{"compound": "BiO2F", "space_group": "C2/c", "system": "at 300 K", "method": "ML-r2SCAN+U", "coherence contribution to lattice thermal conductivity in percent": 6}
{"compound": "K4AuCl3", "space_group": "Cmmm", "method": "ML-r2SCAN+rVV10", "E_coh with spin-orbit coupling [eV atom⁻¹]": 3.1}